Machine-learning estimates, not calculations

Calculations on Be replacing Si next to a vanadium interstitial defect in 4H-carborundum (P6_3mc) with ML-predicted HSE06 (remark: shallow levels aren't counted) yield a (2+/1+) CTL below the CBM of 2.85 eV. With ML-HSE06, we obtain for N on C's site next to Ti on C's site in C (Fd-3m) (remark: shallow levels aren't counted) a donor ionization energy (1+/0) of 2.15 eV. With ML-estimated HSE06, we obtain for O on Si's site next to interstitial F in zinc-blende SiGe (F-43m) (an ordered alloy) (remark: shallow levels aren't counted) a donor ionization energy (1+/0) of 0.32 eV. With ML-estimated HSE06, we obtain for Na replacing La next to Y replacing La in hexagonal lanthanum sesquioxide (P-3m1) (remark: shallow levels aren't counted) a (0/2−) CTL below the CBM of 4.1 eV. With ML-predicted HSE06, we obtain for a Fe interstitial defect next to a Mn interstitial defect in baddeleyite-type hafnium(IV) oxide (remark: shallow levels aren't counted) a (1−/2−) CTL below the CBM of 0.11 eV. With ML-predicted HSE06, we obtain for Ag replacing Ga next to Li replacing Ga in wurtzite gallium mononitride (P6_3mc) (remark: shallow levels aren't counted) a (0/1−) CTL below the CBM of 2.19 eV. Calculations on Na on In's site next to interstitial H in zinc-blende InP (F-43m) with ML-HSE06 (remark: shallow levels aren't counted) yield a (0/1−) CTL below the CBM of 1.22 eV. Calculations on Zn replacing Si next to a H interstitial defect in β-trisilicon tetranitride with surrogate HSE06 (remark: shallow levels aren't counted) yield a (1−/3−) CTL below the CBM of 0.98 eV. Calculations on Lu replacing Zn next to Na replacing In in indium gallium zinc oxide (InGaZnO4) (P2/m) (compositionally ordered alloy) with ML-estimated HSE06 (remark: shallow levels aren't counted) yield a (0/1−) CTL below the CBM of 2.35 eV. Calculations on La on Zr's site next to Zr on O's site in monoclinic ZrO2 (P21/c) with ML-predicted HSE06 (remark: shallow levels aren't counted) yield a donor ionization energy (1+/0) of 1.43 eV. Calculations on Al on Mo's site next to Na on Mo's site in 2H-MoS2 (P63/mmc) with ML-HSE06 (remark: shallow levels aren't counted) yield a (1−/2−) CTL below the CBM of 1.11 eV. With ML-HSE06, we obtain for substitutional Se next to a K interstitial defect in diamond cubic elemental silicon (Fd-3m) (remark: shallow levels aren't counted) a (3+/2+) CTL below the CBM of 1.13 eV. Calculations on N on O's site next to Sb on Si's site in α-quartz SiO2 (P3221) with ML-HSE06 (remark: shallow levels aren't counted) yield a (0/2−) CTL below the CBM of 1.48 eV. With ML-estimated HSE06, we obtain for Si on O's site next to interstitial Mn in rutile GeO2 (P42/mnm) (remark: shallow levels aren't counted) a (3+/2+) CTL below the CBM of 2.16 eV. Calculations on an As-site vacancy next to a Fe interstitial defect in zinc-blende gallium monoarsenide with ML-estimated HSE06 (remark: shallow levels aren't counted) yield a (0/1−) CTL below the CBM of 0.36 eV. Calculations on Mg replacing B next to a Cr interstitial defect in h-boron nitride (P6_3/mmc) with ML-predicted HSE06 (remark: shallow levels aren't counted) yield a (0/1−) CTL below the CBM of 0.59 eV. Calculations on Zn on In's site next to a vacancy of In in bixbyite In2O3 (Ia-3) with ML-estimated HSE06 (remark: shallow levels aren't counted) yield a donor ionization energy (1+/0) of 1.57 eV.